Surrogate-model predictions for known or invented materials:

[ML-HSE06 with spin–orbit coupling] GaAsSb (50% Sb)/InGaP (81.25% In) heterojunction on a (110) InP substrate (remark: this method failed a lab check): conduction band lineup (In₀.₈₁₂₅Ga₀.₁₈₇₅P measured from GaAs₀.₅Sb₀.₅) = -0.19 eV
[ML-r2SCAN and HSE06] Ac5Lu3O12 (I-43d): ε_s = 16.1